Machine-learning estimates, not calculations

{"formula": "Nb4N5 (001) on a WN (0001) substrate", "xc": "ML-r2SCAN+rVV10", "interface separation energy [J/m^2]": 4.4}
{"formula": "P63mc CdSe(10-10) on Immm Na2PtO2(001)", "xc": "ML-r2SCAN+rVV10", "interface separation energy [J/m^2]": 0.5}
{"formula": "Sc-terminated ScB2 (0001) with an Al (111) overlayer", "xc": "ML-r2SCAN+rVV10", "remark": "this method has passed no lab check, and failed one on pairs that react", "work of interfacial separation per unit area [J/m^2]": 2.8}
{"formula": "K2PtS2 (001) on a Si2N2O (110) substrate", "xc": "ML-r2SCAN+rVV10", "interface separation energy [J/m^2]": 0.6}
{"formula": "Pd2Ge (11-21) on a TaO2 (101) substrate", "xc": "ML-r2SCAN+rVV10", "interface separation energy [J/m^2]": 2}
{"formula": "LaCuO3 (01-12) on a ScPt (110) substrate", "xc": "ML-r2SCAN+rVV10", "interface separation energy [J/m^2]": 5.8}
{"formula": "YAg (110) on a Ti3O (10-11) substrate", "xc": "ML-r2SCAN+rVV10", "interface separation energy [J/m^2]": 2.7}
{"formula": "Ta2C (01-11) on a NaBr (100) substrate", "xc": "ML-r2SCAN+rVV10", "remark": "this method failed a lab check: work of separation", "interface separation energy [J/m^2]": 0.5}
{"formula": "V8N (100) on a tetragonal GeO2 (100) substrate", "xc": "ML-r2SCAN+rVV10", "remark": "this method failed a lab check: work of separation", "interface separation energy [J/m^2]": 5.1}
{"formula": "Ti8Se3 (001) on a Zn (0001) substrate", "xc": "ML-r2SCAN+rVV10", "interface separation energy [J/m^2]": 2.1}
{"formula": "P63/mmc Cd(0001) on P4/nmm LaOF(101)", "xc": "ML-r2SCAN+rVV10", "remark": "this method failed a lab check: work of separation", "interface separation energy [J/m^2]": 0.5}
{"formula": "V (111) on a BaAg5 (0001) substrate", "xc": "ML-r2SCAN+rVV10", "interface separation energy [J/m^2]": 2.7}
{"formula": "Fe (100) on a Bi2O2S (011) substrate", "xc": "ML-r2SCAN+rVV10", "remark": "this method failed a lab check: work of separation", "interface separation energy [J/m^2]": 1.8}
{"formula": "Fd-3m LaRh2(111) on R-3 NaBiO3(0001)", "xc": "ML-r2SCAN+rVV10", "remark": "this method failed a lab check: work of separation", "interface separation energy [J/m^2]": 4.3}
{"formula": "Rh(111) on Zr-ended CaZrO3(010) (orthorhombic perovskite structure)", "xc": "ML-r2SCAN+rVV10", "remark": "this method failed a lab check: a work of adhesion's change between two substrates", "work of interfacial separation per unit area [J/m^2]": 1.7}
{"formula": "Ti3Al (0001) on a monoclinic MoO2 (010) substrate", "xc": "ML-r2SCAN+rVV10", "interface separation energy [J/m^2]": 4.3}